Rough figures, taken from calculations and perturbed at random

HfZrO4 (Pc), Mg_Hf substitutional defect next to substitutional Ga on the Hf site, an ordered alloy / approximate HSE06 (remark: the host may rearrange around Ga_Hf–Mg_Hf(0); the host may rearrange around Mg_Hf(0)) / binding energy in the neutral charge state: 1.16 eV
4H-SiC, Sc on Si's site next to a vacancy of Si / approximate HSE06 (remark: Sc_Si–v_Si(-2) can rearrange into a lower defect; Sc_Si–v_Si can rearrange into a lower defect; v_Si can rearrange into a lower defect) / complex binding energy for total charge -2: -0.2 eV
monoclinic HfO2, Si replacing a Hf atom next to Zr substituting for Hf / approximate HSE06 / binding energy of the -1 complex: 0.17 eV
α-quartz SiO2, single O vacancy adjacent to P at a site normally held by Si / approximate HSE06 / binding energy (positive if they attract) (P_Si(+1) + v_O(0) → P_Si–v_O(+1)): 0.55 eV
alpha-Al2O3, complex of La in place of one Al atom and a Cu_i interstitial / approximate HSE06 / binding energy (positive if they attract) (La_Al(0) + Cu_i(+1) → La_Al–Cu_i(+1)): 0.25 eV
rock-salt MgO, N_O substitution next to Na at a Mg site / approximate HSE06 / binding energy with the Fermi level at mid-gap: -0.51 eV
Si-I, interstitial N next to interstitial O / approximate HSE06 / binding energy of the pair in charge state -1: 1.22 eV
crystalline InGaZnO4, with Ga and Zn ordered in rows, Sn substituting for In and the Sn_Ga substitutional defect on neighbouring sites / approximate HSE06 / binding energy (positive if they attract) (between neutral defects): -0.45 eV